# Neural-network predictions for known or invented materials

* BaTl$_{2}$Bi$_{2}$ in P4/mmm: ML-r²SCAN+rVV10 unscreened plasma energy of free electrons 4.50 eV